Estimates for ideal, clean interfaces

estimated r2SCAN+rVV10 gives a V(100)/Fe3Si(100) junction a work of separation W_sep of 5 J m⁻².
estimated r2SCAN+rVV10 predicts that a TbN(100)/BaGeF6(10-10) junction has a work of separation W_sep of 0.9 J m⁻².
estimated r2SCAN+rVV10 gives a Ru(10-10)/MgBe2N2(10-11) junction (remark: this method failed a lab check: work of separation) a work of separation W_sep of 2.1 J m⁻².
estimated r2SCAN+rVV10 gives a Co2FeSi(110)/Sn(100) junction a work of separation W_sep of 2.3 J m⁻².
estimated r2SCAN+rVV10 predicts that a NiSi2(110)/CaSnF6(01-12) junction (remark: this method failed a lab check: work of separation) has a work of separation W_sep of 0.4 J m⁻².
estimated r2SCAN+rVV10 predicts that a Tc(0001)/IrF3(01-12) junction (remark: this method failed a lab check: work of separation) has a work of separation W_sep of 2.3 J m⁻².
estimated r2SCAN+rVV10 gives a Ni3S2(10-11)/ZnSe(110) junction (remark: this method failed a lab check: work of separation) a work of separation W_sep of 0.5 J m⁻².
estimated r2SCAN+rVV10 gives Mg(0001)/N-terminated Ta2N(11−21) (remark: this method has passed no lab check, and failed one on pairs that react) a work of separation W_sep of 2 J m⁻².
estimated r2SCAN+rVV10 gives a Cu3Au(110)/CaNb2O6(100) junction (remark: this method failed a lab check: work of separation) a work of separation W_sep of 0.5 J m⁻².
estimated r2SCAN+rVV10 gives a RbTbSe2(0001)/SrGa4O7(110) junction a work of separation W_sep of 0.5 J m⁻².
estimated r2SCAN+rVV10 predicts that P63/mmc Tb(10-11) on Fm-3m ZrN(100) has a work of separation W_sep of 2.2 J m⁻².
estimated r2SCAN+rVV10 predicts that a HoMg(100)/TiSe2(0001) junction has a work of separation W_sep of 2.4 J m⁻².
estimated r2SCAN+rVV10 gives a NiAl(111)/Ag2SeO4(001) junction (remark: this method failed a lab check: work of separation) a work of separation W_sep of 2.9 J m⁻².
estimated r2SCAN+rVV10 gives a Fe3Al(110)/SrRuO3(010) junction a work of separation W_sep of 4 J m⁻².
estimated r2SCAN+rVV10 gives a MoP(10-10)/Tc(10-11) junction a work of separation W_sep of 4.5 J m⁻².
estimated r2SCAN+rVV10 gives P-62m Pd2Si(10-10) on P2/c ScNbO4(11-1) (remark: this method failed a lab check: work of separation) a work of separation W_sep of 1.4 J m⁻².
estimated r2SCAN+rVV10 predicts that Sc(0001)/TaC(110) (remark: this method has passed no lab check, and failed one on pairs that react) has a work of separation W_sep of 5 J m⁻².
estimated r2SCAN+rVV10 predicts that a BeSe(111)A/V2O5(001) junction has a work of separation W_sep of 1.1 J m⁻².
estimated r2SCAN+rVV10 predicts that Pb(001)/Al-terminated AlB2(0001) (remark: this method has passed no lab check, and failed one on pairs that react) has a work of separation W_sep of 1 J m⁻².
estimated r2SCAN+rVV10 predicts that I4/mmm TiGa3(112) on P21212 Pd7Se4(100) has a work of separation W_sep of 2.7 J m⁻².
estimated r2SCAN+rVV10 gives Fm-3m Cu(100) on Fm-3m HfO2(111) (remark: this method failed a lab check: work of separation) a work of separation W_sep of 1 J m⁻².
estimated r2SCAN+rVV10 predicts that a La2Sn2O7(100)/Ba4Sb2O(001) junction has a work of separation W_sep of 2.5 J m⁻².
estimated r2SCAN+rVV10 predicts that P63/mmc Tl(10-10) on Pnma PtGe(011) has a work of separation W_sep of 1.4 J m⁻².
estimated r2SCAN+rVV10 predicts that a Mo3Si(110)/Rb2PtCl6(110) junction (remark: this method failed a lab check: work of separation) has a work of separation W_sep of 1.9 J m⁻².